{"formula": "LaCoB4 (lanthanum cobalt boride)", "sg": "Cmcm, orthorhombic", "case": "(010) face", "xc": "ML-RPBE", "adsorption energy of C by RPBE [eV]": 2.10}
{"formula": "Hf8C4N", "sg": "R-3m", "case": "(10-17) surface", "xc": "ML-RPBE", "adsorption energy of H by RPBE [eV]": -1.16}
{"formula": "SrGeSe3", "sg": "R-3", "case": "(0001) surface", "xc": "an ML model of the study of adsorption in HSE06+D4 (starting from r²SCAN's structures)", "adsorption energy of NH3 by HSE06+D4 [eV]": -0.80}
{"formula": "(001)-oriented strontium trisulfide surface", "sg": "C2/m, monoclinic", "xc": "ML-BEEF-vdW, on RPBE's structures", "adsorption energy of Cl by BEEF-vdW [eV]": 0.04}
{"formula": "(021)-oriented Zn6Te2Se3S surface", "sg": "Cm, monoclinic", "xc": "ML-r2SCAN", "adsorption energy of OH by r2SCAN [eV]": 1.07}
{"formula": "GaAl3As4", "sg": "P-43m", "case": "(100) surface", "xc": "an ML model of the study of adsorption in HSE06+D4 (starting from r²SCAN's structures)", "adsorption energy of CO by HSE06+D4 [eV]": -0.45}
{"formula": "Mn2RhGe (manganese rhodium germanide)", "sg": "P4/mmm, tetragonal", "case": "(001) face", "xc": "ML-RPBE", "adsorption energy of CO by RPBE [eV]": -1.25}
{"formula": "(100)-oriented cadmium indium telluride surface", "sg": "I-4, tetragonal", "xc": "ML-RPBE", "adsorption energy of COOH by RPBE [eV]": 0.36}
{"formula": "Mg-Ag-Ga compound Mg4Ag2Ga", "sg": "R-3m, rhombohedral", "case": "(11-23) face", "xc": "ML-RPBE", "adsorption energy of C by RPBE [eV]": 3.45}
{"formula": "(20-1)-oriented Cu6PN3 surface", "sg": "P21/m, monoclinic", "xc": "ML-RPBE", "adsorption energy of Cl by RPBE [eV]": -0.56}
{"formula": "BaHf2ZrN4 (barium hafnium zirconium nitride)", "sg": "R-3m, rhombohedral", "case": "(10-10) face", "xc": "an ML model of the study of adsorption in HSE06+D4 (starting from r²SCAN's structures)", "adsorption energy of H by HSE06+D4 [eV]": -0.95}
{"formula": "SiS2", "sg": "P63/mmc", "case": "(10-11) surface", "xc": "ML-RPBE", "adsorption energy of N by RPBE [eV]": 1.60}
{"formula": "Ta-W-Co compound Ta2WCo9", "sg": "P4/mmm, tetragonal", "case": "(107) face", "xc": "an ML model of the study of adsorption in HSE06 (starting from r²SCAN's structures)", "adsorption energy of H by HSE06 [eV]": -1.00}
{"formula": "Co3Si4 (cobalt silicide)", "sg": "Pnma, orthorhombic", "case": "(100) face", "xc": "ML-r2SCAN", "adsorption energy of NH2 by r2SCAN [eV]": -0.82}
{"formula": "Sc-Ga compound Sc5Ga4", "sg": "C2/m, monoclinic", "case": "(100) face", "xc": "ML-RPBE", "adsorption energy of C by RPBE [eV]": 1.34}
{"formula": "Mn3RuC (manganese ruthenium carbide)", "sg": "P-4m2, tetragonal", "case": "(001) face", "xc": "ML-r2SCAN", "adsorption energy of H2O by r2SCAN [eV]": -0.54}
{"formula": "Y3PdGe2 (yttrium palladium germanide)", "sg": "Pnma, orthorhombic", "case": "(210) face", "xc": "ML-r2SCAN", "adsorption energy of Cl by r2SCAN [eV]": -3.10}
{"formula": "VRu3Si2", "sg": "P4/mmm", "case": "(103) surface", "xc": "ML-RPBE", "adsorption energy of OOH by RPBE [eV]": 2.50}
{"formula": "Tm-Pt-Hg compound Tm2Pt2Hg", "sg": "P4/mbm, tetragonal", "case": "(201) face", "xc": "ML-RPBE", "adsorption energy of H by RPBE [eV]": -0.28}
{"formula": "ScAlSi (scandium aluminum silicide)", "sg": "Pnma, orthorhombic", "case": "(101) face", "xc": "ML-r2SCAN", "adsorption energy of NH3 by r2SCAN [eV]": -1.08}
{"formula": "TiFe3As4 (titanium iron arsenide)", "sg": "Pm, monoclinic", "case": "(001) face", "xc": "ML-RPBE", "adsorption energy of N by RPBE [eV]": 0.13}
{"formula": "Ba3Pt2O7", "sg": "Cc", "case": "(010) surface", "xc": "ML-RPBE", "adsorption energy of CO by RPBE [eV]": -1.17}
{"formula": "Gd16Ga8O35 (gadolinium gallium oxide)", "sg": "P1, triclinic", "case": "(010) face", "xc": "an ML model of the study of adsorption in HSE06+D4 (starting from r²SCAN's structures)", "adsorption energy of OH by HSE06+D4 [eV]": -0.56}
{"formula": "(100)-oriented strontium thorate surface", "sg": "I4/mcm, tetragonal", "xc": "an ML model of the study of adsorption in HSE06 (starting from r²SCAN's structures)", "adsorption energy of S by HSE06 [eV]": -0.11}